ML-r²SCAN gives the scandium copper silicide Sc3Cu2Si4 in C2/m, #12 a K_0 of 115 GPa.
ML-r²SCAN predicts that Ti2Sb2O7 in Fd-3m, #227 has an effective mass of electrons of 2.5 m0.
ML-r²SCAN gives Y3Ag2Ga intermetallic in P4/mmm, #123 a ħω_p of 3.7 eV.
ML-r²SCAN gives the (001) surface plane of magnesium rhodium boride Mg3Rh4B2 in P2/m, #10 a *CO adsorption energy ΔE from r2SCAN of -2.0 eV.
ML-r2SCAN+rVV10 gives fcc Cu(111) deposited on cubic Rb2O(111) (remark: this method failed a lab check) an interface separation energy of 0.5 J m-2.
an ML model of the study of adsorption in HSE06 (starting from r2SCAN's structures) gives the (001) surface plane of PtCo3 intermetallic in Pmmn, #59 an E_ads(F) from HSE06 of -0.2 eV.
ML-r2SCAN with HSE06 band edges predicts that the point defect V_Hf in lithium copper hafnium telluride LiCu3HfTe4 in C2, #5 (at the chemical potential limit most favorable to the defect) (remark: further charges may be stable) has a formation energy for E_F in the middle of the band gap of 1.2 eV.
ML-r²SCAN gives amorphous Na77Ba23 oxide (remark: a learned potential made the glass) a total dielectric constant (electronic + ionic) of 12.
ML-BEEF-vdW, on RPBE's structures predicts that the (103) surface plane of calcium nickel antimonide CaNi2Sb2 in I4/mmm, #139 has a S adsorption energy (BEEF-vdW) of -1.1 eV.
ML-r²SCAN predicts that amorphous Ge12Sn79Se9 (remark: a learned potential made the glass) has a total dielectric constant (electronic + ionic) of 27.
ML-HSE06 predicts that the cesium scandium zinc sulfide CsScZnS3 in Cmcm, #63 has a clamped-ion dielectric permittivity ε(∞) of 4.7.
ML-r2SCAN with HSE06 band edges predicts that the interface between ErS and Si(100), with Bi segregated at the interface (remark: this method failed a lab check; 4f levels left out) has a Schottky barrier height for electrons of 0.5 eV.
ML-r2SCAN+rVV10 predicts that tetragonal Zr2Ni(211) deposited on orthorhombic Ag3Sn(001) (remark: this method failed a lab check) has an interface separation energy of 2.8 J m-2.
ML-r²SCAN predicts that the (01-13) surface plane of potassium tin arsenide KSnAs in P-3m1, #164 (from the bulk band edges) has an ionization energy of 3.1 eV.
ML-r2SCAN+rVV10 with HSE06 band edges predicts that I4/mcm CuAl2(101) on Fm-3m CaO(100) (remark: this method failed a lab check) has a Schottky barrier height for electrons of 1.6 eV.
ML-r²SCAN predicts that HfMnPd3Pt3 in P4/mmm has a ΔH_f of -0.7 eV per atom.
ML-r2SCAN+rVV10 gives Lu5H5ClCuN2O3 in C2/c, #15 (remark: without LO-TO splitting) an ω_max(Γ) of 2502 cm-1.
ML-r2SCAN+rVV10 predicts that a Co(10-10) contact to single-layer GaTe has a work of adhesion W_adh for rigid separation of 1.0 J m-2.
ML-HSE06 + spin-orbit coupling predicts that In0.6875Al0.0625Ga0.25As0.625P0.375/In0.9375Ga0.0625As0.3125P0.6875 on In0.125Al0.875Sb(001) (remark: this method failed a lab check) has a barrier height for electrons going from In0.6875Al0.0625Ga0.25As0.625P0.375 to In0.9375Ga0.0625As0.3125P0.6875 of 0.1 eV.
ML-r2SCAN+rVV10 predicts that hexagonal Sm(0001) deposited on orthorhombic SrSn(010) (remark: this method failed a lab check) has an interface separation energy of 1.2 J m-2.
ML-r2SCAN+rVV10 predicts that the (100) surface plane of PSeBr2F in Pnma, #62 has an ionization energy of 6.6 eV.
ML-r2SCAN on a learned potential's paths gives Zn migration by the vacancy mechanism in ZnO in P6222 (charge: 2, path: the easiest) an E_mig of 0.6 eV.
ML-r²SCAN gives AgGeSeF in P4/nmm an effective hole mass of 0.5 m0.
ML-r²SCAN gives the rubidium manganese oxide Rb2Mn3O4 in Ibam, #72 an effective mass of electrons of 0.4 m0.
ML-r2SCAN+rVV10 with HSE06 band edges predicts that a film of orthorhombic K2PtS2(011) on cubic CaTe(100) has a barrier height for holes going from K2PtS2 to CaTe of -0.2 eV.
an ML model of a dielectric-dependent hybrid + spin-orbit coupling gives β-Al0.75In0.5Ga0.75O3/β-Al0.75In0.25GaO3 on β-Al0.75In0.5Ga0.75O3(001) (remark: this method failed a lab check) a barrier height for holes going from β-Al0.75In0.5Ga0.75O3 to β-Al0.75In0.25GaO3 of 0.1 eV.
ML-r2SCAN+rVV10 gives the (001) surface plane of lithium bismuth vanadium oxide LiBi2VO6 in Cc, #9 an ionization energy of 6.3 eV.
ML-r²SCAN predicts that the rubidium lithium copper hydride Rb2LiCuH4 in Fddd, #70 has an effective hole mass of 3.0 m0.
ML-r2SCAN+U gives Ba2CeSbO6 in C2/m, #12 (absolute temperature 300 K) an isotope-pure lattice thermal conductivity (LTC) of 1.6 W m-1 K-1.
ML-r2SCAN+rVV10 gives monolayer InSe on NiAl(110) a work of adhesion W_adh for rigid separation of 0.4 J m-2.
ML-r2SCAN+rVV10 gives C2/c CaAl4O7(110) on Fm-3m Cu(111) (remark: this method failed a lab check) an interface separation energy of 1.5 J m-2.
ML-r2SCAN+rVV10 predicts that the dilute point defect H_C in C in P6_3/mmc, #194 has an enthalpy of solution from the pure element of 3.2 eV.